{"compound": "YSiMgOxNy glass (Y:Si:Mg = 47:35:18, O:N = 63:37)", "method": "an ML model of a learned potential", "volumetric mass density [g/cm^3]": 4.2}
{"compound": "Pd(100)–1L α-In2Se3 (tetrahedral In down) interface", "method": "ML-r2SCAN+rVV10 with HSE06 band edges", "remark": "this method failed a lab check", "Ec − EF at the interface [eV]": 0.4}
{"compound": "tetragonal Ti5Ge2Si", "space_group": "I4/mcm, No. 140", "method": "ML-r2SCAN", "estimated band gap [eV]": 0.0}
{"compound": "I41/amd YPO4(100) on P63/mcm Mn5Ge3(0001)", "method": "ML-r2SCAN+rVV10", "remark": "this method failed a lab check", "work per unit area to separate the interface into two free surfaces [J m⁻²]": 1.0}
{"compound": "rhombohedral AgAsO2", "space_group": "R-3m, No. 166", "system": "arsenic-on-silver antisite defect", "method": "ML-HSE06", "remark": "further charges may be stable", "E(+/0) - E_VBM [eV]": 1.0}
{"compound": "triclinic CrSO4", "space_group": "P-1, No. 2", "system": "(001) face, from the bulk band edges", "method": "ML-HSE06", "IP [eV]": 6.7}
{"compound": "orthorhombic CuNiS2", "space_group": "Cmc21, No. 36", "method": "ML-r2SCAN+rVV10", "plasma frequency [eV]": 2.2}
{"compound": "cubic Zr6Ni7Ga16", "space_group": "Fm-3m, No. 225", "system": "(111) face", "method": "ML-PBEsol", "surface energy per unit area [J m⁻²]": 1.7}
{"compound": "cubic NbNi5", "space_group": "F-43m, No. 216", "system": "Nb/Ni site exchange, charge: 0", "method": "ML-r2SCAN", "energy cost of swapping two nearby atoms [eV]": 1.8}
{"compound": "PbSnO3/K0.5Ag0.5NbO3 on LaInO3(001)", "method": "an ML model of a dielectric-dependent hybrid + SOC", "remark": "this method failed a lab check", "conduction-band offset (K0.5Ag0.5NbO3 minus PbSnO3) [eV]": -0.5}
{"compound": "monoclinic Gd(OH)2Cl", "space_group": "P21/m, No. 11", "system": "(10-1) face, from the bulk band edges", "method": "ML-r2SCAN", "IP [eV]": 7.1}
{"compound": "Tl2Cr5O9", "space_group": "P4/mmm", "system": "neutral Cr vacancy, Cr-rich", "method": "ML-r2SCAN", "defect formation enthalpy ΔHf [eV]": 4.2}
{"compound": "YCu2/AlGaAs2(110)", "method": "ML-r2SCAN with HSE06 band edges", "remark": "this method failed a lab check", "Ec − EF at the interface [eV]": 0.7}
{"compound": "junction between SrZr0.75Ti0.25O3 and Ba0.5Pb0.5SnO3 grown on BaSnO3(001)", "method": "an ML model of a dielectric-dependent hybrid + SOC", "remark": "this method failed a lab check", "valence-band offset (SrZr0.75Ti0.25O3 minus Ba0.5Pb0.5SnO3) [eV]": -0.2}
{"compound": "orthorhombic Y6CuZn5", "space_group": "Cmmm, No. 65", "method": "ML-r2SCAN", "E_f [eV atom⁻¹]": -0.4}
{"compound": "tetragonal Ca2PtGa10", "space_group": "I4/mmm, No. 139", "method": "ML-r2SCAN", "plasma frequency [eV]": 4.7}
{"compound": "junction between PbTiO3 and AgTaO3 grown on PbSn0.5Ti0.5O3(001)", "method": "an ML model of a dielectric-dependent hybrid + SOC", "remark": "this method failed a lab check", "valence-band offset (PbTiO3 minus AgTaO3) [eV]": 0.5}
{"compound": "LaPd5/N-terminated diamond(110)", "method": "ML-r2SCAN with HSE06 band edges", "remark": "this method failed a lab check", "Ec − EF at the interface [eV]": 2.5}
{"compound": "cubic Ba2IrPt", "space_group": "Fm-3m, No. 225", "system": "(331) face", "method": "ML-r2SCAN", "surface energy per unit area [J m⁻²]": 0.5}
{"compound": "F-43m InP(110) on Fm-3m PbSe(100)", "method": "ML-r2SCAN+rVV10 with HSE06 band edges", "valence-band offset (InP minus PbSe) [eV]": -0.5}
{"compound": "hexagonal indium metal (In)", "space_group": "P63/mmc, No. 194", "system": "dilute limit of Al doping", "method": "ML-r2SCAN", "solution energy relative to the elemental solute [eV]": 0.5}
{"compound": "La on SiO2", "method": "ML-r2SCAN", "remark": "a learned potential made the glass; this method failed a lab check", "effective work function of the metal on the dielectric [eV]": 3.2}
{"compound": "Ni on CdTe(001)", "method": "ML-r2SCAN", "interfacial energy [J m⁻²]": 1.2}
{"compound": "La0.58Zr0.21Ta0.11Ti0.1O1.765 glass", "method": "ML-r2SCAN+rVV10", "remark": "a learned potential made the glass", "volumetric mass density [g/cm^3]": 6.2}
{"compound": "AgFeO2", "space_group": "R-3m", "system": "Ag on Fe's site", "method": "ML-DD-RSH-CAM", "remark": "further charges may be stable", "E(+/0) - E_VBM [eV]": 0.4}
{"compound": "triclinic Y3AuS6", "space_group": "P-1, No. 2", "method": "ML-r2SCAN", "valence-band hole effective mass [mₑ]": 0.9}
{"compound": "amorphous Ge67Mg22Ni11 oxide", "method": "ML-r2SCAN+rVV10", "remark": "a learned potential made the glass", "tensile modulus [GPa]": 77}
{"compound": "junction between Hg0.125Cd0.875S0.5625Te0.4375 and CdS0.5625Se0.4375 grown on GaSb(001)", "method": "ML-HSE06 + SOC", "remark": "this method failed a lab check", "valence-band offset (Hg0.125Cd0.875S0.5625Te0.4375 minus CdS0.5625Se0.4375) [eV]": 0.6}
{"compound": "Ti0.71Hf0.29O2 glass", "method": "ML-r2SCAN with HSE06's shift", "remark": "a learned potential made the glass; this method failed a lab check", "estimated optical gap E_opt from Tauc extrapolation [eV]": 4.1}
{"compound": "orthorhombic Rb3NbS2Se2", "space_group": "Fmm2, No. 42", "system": "(110) face", "method": "ML-r2SCAN+rVV10", "IP [eV]": 4.7}
{"compound": "orthorhombic Tm2HfO5", "space_group": "Pnma, No. 62", "system": "(201) face", "method": "ML-r2SCAN", "remark": "4f levels left out", "IP [eV]": 6.3}
{"compound": "rhombohedral CuRhO3", "space_group": "R3m, No. 160", "method": "ML-r2SCAN", "elastic shear modulus [GPa]": 63}